ML-DFT (r2SCAN) predicts that tetragonal BaPtVIn₂ intermetallic (I4mm) has an average imaginary part of the interband relative permittivity (800–2500 nm) of 31.
ML-r2SCAN+U gives tetragonal strontium nickel ruthenium oxide Sr₂NiRuO₆ (I4/m) an average imaginary part of the interband relative permittivity (800–2500 nm) of 1.
ML-DFT (r2SCAN) predicts that tetragonal cobalt nickel antimonide CoNi₉Sb₂ (P4/mmm) has an average imaginary part of the interband relative permittivity (800–2500 nm) of 59.
ML-DFT (r2SCAN) gives Nb2Ni2Si3 (Cmcm) an average imaginary part of the interband relative permittivity (800–2500 nm) of 40.
ML-DFT (r2SCAN) predicts that rhombohedral strontium lanthanum copper germanide SrLa₂Cu₂Ge₂ (R3̄m) has an average imaginary part of the interband relative permittivity (800–2500 nm) of 19.
ML-DFT (r2SCAN) gives orthorhombic W₅RhIr₆ intermetallic (Immm) an average imaginary part of the interband relative permittivity (800–2500 nm) of 64.
ML-DFT (r2SCAN) gives orthorhombic Mg₁₃GaCuSn₅ intermetallic (Amm2) an average imaginary part of the interband relative permittivity (800–2500 nm) of 31.
ML-DFT (r2SCAN) predicts that skutterudite-type nickel triphosphide has an average imaginary part of the interband relative permittivity (800–2500 nm) of 24.
ML-DFT (r2SCAN) gives orthorhombic barium palladium phosphide BaPdP₂ (Cmcm) an average imaginary part of the interband relative permittivity (800–2500 nm) of 24.
ML-DFT (r2SCAN) gives Tb2PaFe2B12 (Amm2) an average imaginary part of the interband relative permittivity (800–2500 nm) of 25.
ML-r2SCAN+rVV10 gives trigonal Hg₂GeBi₄ (P3̄m1) an average imaginary part of the interband relative permittivity (800–2500 nm) of 72.
ML-DFT (r2SCAN) gives Ta2Fe2Pd2InAl (P-4m2) an average imaginary part of the interband relative permittivity (800–2500 nm) of 33.
ML-DFT (r2SCAN) gives FeP4 (I4/mmm) an average imaginary part of the interband relative permittivity (800–2500 nm) of 8.
ML-DFT (r2SCAN) predicts that tetragonal CaRhCuAl₂ intermetallic (P4/nmm) has an average imaginary part of the interband relative permittivity (800–2500 nm) of 44.
ML-DFT (r2SCAN) gives monoclinic La₆Cu₄Pd₃Au intermetallic (C2/c) an average imaginary part of the interband relative permittivity (800–2500 nm) of 43.
ML-DFT (r2SCAN) predicts that tetragonal TaZn₅Fe₄NiRh₂ (P4/mmm) has an average imaginary part of the interband relative permittivity (800–2500 nm) of 47.
ML-DFT (r2SCAN) predicts that hexagonal Y₁₂AlZn₂Cr₄Cu₂Ag₃ (P6̄m2) has an average imaginary part of the interband relative permittivity (800–2500 nm) of 36.
ML-r2SCAN+rVV10 predicts that Y6AsTe5 (C2/m) has an average imaginary part of the interband relative permittivity (800–2500 nm) of 20.
ML-DFT (r2SCAN) predicts that orthorhombic strontium palladium phosphide SrPd₂P (Cmcm) has an average imaginary part of the interband relative permittivity (800–2500 nm) of 19.
ML-DFT (r2SCAN) predicts that monoclinic Ba₆Sc₂ReIr₉Os₂ (Cm) has an average imaginary part of the interband relative permittivity (800–2500 nm) of 27.
ML-DFT (r2SCAN) predicts that tetragonal ordered YAl₁.₅In₀.₃₇₅Ga₁.₁₂₅ (P4) has an average imaginary part of the interband relative permittivity (800–2500 nm) of 51.
ML-DFT (r2SCAN) gives rhombohedral Y₈NiSe₄S₃ (R3̄m) an average imaginary part of the interband relative permittivity (800–2500 nm) of 25.
ML-DFT (r2SCAN) gives tetragonal La₂PdGa₃Al₄ intermetallic (P4̄m2) an average imaginary part of the interband relative permittivity (800–2500 nm) of 43.
ML-r2SCAN+rVV10 predicts that tetragonal ordered Ba₀.₅Sr₀.₅IrGe (P4mm) has an average imaginary part of the interband relative permittivity (800–2500 nm) of 15.
ML-DFT (r2SCAN) gives monoclinic SrNa₇Al₅ intermetallic (Cm) an average imaginary part of the interband relative permittivity (800–2500 nm) of 33.
ML-DFT (r2SCAN) predicts that tetragonal lanthanum zinc gold arsenide LaZnAuAs₂ (P4/nmm) has an average imaginary part of the interband relative permittivity (800–2500 nm) of 18.
ML-DFT (r2SCAN) gives rhombohedral LaPd₉Sn₂ intermetallic (R3̄m) an average imaginary part of the interband relative permittivity (800–2500 nm) of 48.
ML-DFT (r2SCAN) gives rhombohedral yttrium thallium oxide Y₂TlO (R3̄m) an average imaginary part of the interband relative permittivity (800–2500 nm) of 26.
ML-DFT (r2SCAN) predicts that monoclinic NiSbAs₂ (C2/m) has an average imaginary part of the interband relative permittivity (800–2500 nm) of 35.
ML-DFT (r2SCAN) predicts that SrAu3 (P312) has an average imaginary part of the interband relative permittivity (800–2500 nm) of 34.
ML-DFT (r2SCAN) gives Ti4GaNi (P4/mmm) an average imaginary part of the interband relative permittivity (800–2500 nm) of 38.
ML-DFT (r2SCAN) predicts that cubic MnIr₄Pt intermetallic (F4̄3m) has an average imaginary part of the interband relative permittivity (800–2500 nm) of 81.